# A fitted model's guesses for real and hypothetical materials (not simulated directly)

ML-r2SCAN run on orthorhombic thulium aluminum carbide (Tm2AlC) (Pmmn) finished: elastic shear modulus = 51 GPa
ML-r2SCAN+rVV10 with HSE06 band edges run on Bi (0001)/Al-ended LiAlO2 (101) stack finished: Schottky barrier height for electrons = 3.04 eV
ML-DD-RSH-CAM run on tetragonal MgZnGe2P4 (I-4), Vac_P (remark: further charges may be stable) finished: transition level ε(1+/0) measured from the VBM = 0.65 eV
an ML model of a dielectric-dependent hybrid+SOC run on LaGaxLu1−xO3 (x = 0.5)/PbSnO3 interface, (001) orientation, at the in-plane lattice constant of Ba0.5Sr0.5HfO3 (remark: this method failed a lab check) finished: conduction band discontinuity ΔEc (positive if higher in PbSnO3) = -3.10 eV